Machine-learning estimates, not calculations

ML-r2SCAN+rVV10 run on ZrSe2 (0001) [P-3m1]/ScPdSb (100) [F-43m] junction finished: work of separation (WoS) = 0.9 J m-2